Machine-learning estimates, not calculations

ML-predicted r²SCAN+rVV10 predicts that a film of hexagonal PdTe(0001) on B2 TbMg(110) has an ideal work of separation of 2.74 J/m2.
ML-predicted r²SCAN+rVV10 predicts that a film of tetragonal Zn3P2(100) on orthorhombic Sr2Ta2O7(010) has an ideal work of separation of 0.85 J/m2.
ML-predicted r²SCAN+rVV10 gives P-62m Pd2Si(0001) on I4/mmm TiH2(101) an ideal work of separation of 2.16 J/m2.
ML-predicted r²SCAN+rVV10 predicts that Fm-3m K2O(111) on P312 SrGeTeO6(11-22) has an ideal work of separation of 0.78 J/m2.
ML-predicted r²SCAN+rVV10 predicts that a film of cubic YPt3(100) on orthorhombic Bi2S3(100) (remark: this method failed a lab check: work of separation) has an ideal work of separation of 1.65 J/m2.
ML-predicted r²SCAN+rVV10 predicts that a film of bcc Ta(111) on hexagonal Sr(10-11) has an ideal work of separation of 2.03 J/m2.
ML-predicted r²SCAN+rVV10 predicts that the TiSi2(111) (C49 type)–Pt(001) interface (remark: this method has passed no lab check, and failed one on pairs that react) has an ideal work of separation of 4.58 J/m2.
ML-predicted r²SCAN+rVV10 predicts that a film of CsCl-type YbIn(111) on MAX-phase Ti2AlN(0001) has an ideal work of separation of 3.1 J/m2.
ML-predicted r²SCAN+rVV10 gives P6/mmm ScB2(10-11) on Pmmn Cu3Sn(021) an ideal work of separation of 2.64 J/m2.
ML-predicted r²SCAN+rVV10 predicts that a film of cubic YZn(111) on cubic SrO(100) (remark: this method failed a lab check: work of separation) has an ideal work of separation of 1.1 J/m2.
ML-predicted r²SCAN+rVV10 predicts that a film of tetragonal TaTe4(100) on tetragonal MoO2(100) has an ideal work of separation of 0.35 J/m2.
ML-predicted r²SCAN+rVV10 predicts that a film of hexagonal TaS2(0001) on fcc Th(100) has an ideal work of separation of 2.46 J/m2.